Machine-learning estimates, not calculations

| Crystal | Method | Remark | W$_{sep}$ [J/m²] |
|---|---|---|---|
| KHoS$_{2}$(10-14) (R-3m) covered by KNdS$_{2}$(10-14) (R-3m) | ML-predicted r²SCAN+rVV10 | - | 1.15 |
| Fm-3m LuS(100) on P63mc ZnO(11-20) | ML-predicted r²SCAN+rVV10 | this method failed a lab check: work of separation | 2.26 |
| P-3m1 SiTe2(0001) on R-3m KSmS2(10-14) | ML-predicted r²SCAN+rVV10 | this method failed a lab check: work of separation | 0.29 |
| RbDyS$_{2}$(10-14) (R-3m) covered by CdSnP$_{2}$(110) (I-42d) | ML-predicted r²SCAN+rVV10 | - | 0.63 |
| I4/mmm WSi2(101) on I41/amd MoB(001) | ML-predicted r²SCAN+rVV10 | - | 3.66 |
| Sb$_{2}$Se$_{3}$(100) (Pnma) covered by PaIr$_{3}$(110) (Pm-3m) | ML-predicted r²SCAN+rVV10 | this method failed a lab check: work of separation | 2.38 |
| TbHg(100) (Pm-3m) covered by Y$_{2}$C(10-14) (R-3m) | ML-predicted r²SCAN+rVV10 | - | 2.4 |
| InAs(110) (F-43m) covered by Cu$_{2}$GeTe$_{3}$(010) (Imm2) | ML-predicted r²SCAN+rVV10 | this method failed a lab check: work of separation | 1.01 |
| Pm-3m HfIr3(100) on P63/mmc Nb2GaC(0001) | ML-predicted r²SCAN+rVV10 | - | 6.77 |
| Fm-3m VH2(111) on P63/mmc Ti(0001) | ML-predicted r²SCAN+rVV10 | - | 4.24 |
| IrO$_{2}$(110) (P4$_{2}$/mnm) covered by Co$_{2}$Al$_{9}$(001) (P2$_{1}$/c) | ML-predicted r²SCAN+rVV10 | - | 4 |
| P4/mbm V3B2(201) on Pm-3m YAg(110) | ML-predicted r²SCAN+rVV10 | - | 3 |
| CsCl(110) (Pm-3m) covered by AgAlO$_{2}$(10-10) (P6$_{3}$/mmc) | ML-predicted r²SCAN+rVV10 | - | 0.45 |
| Zr(0001) deposited on rock salt-type KCl(110) | ML-predicted r²SCAN+rVV10 | this method failed a lab check: a work of adhesion's change between two substrates | 0.86 |
| CoGa(110) (Pm-3m) covered by Pt$_{2}$B(10-10) (P6$_{3}$/mmc) | ML-predicted r²SCAN+rVV10 | - | 3.25 |
| SrZrO$_{3}$(001) (Pnma) covered by K$_{2}$Te(110) (Fm-3m) | ML-predicted r²SCAN+rVV10 | - | 0.72 |